Estimated by a model fitted to DFT

Be substituting for Hf neighboring Sr substituting for Hf in baddeleyite-type hafnium oxide was studied in estimated HSE, where its E_b for E_F = E_v + E_g/2 (energy released on pairing) equals -0.15 eV.
Interstitial Li next to interstitial Na in cubic Y2O3 [Ia-3] was studied in ML-HSE, where its E_b for E_F = E_v + E_g/2 (energy released on pairing) equals -0.17 eV.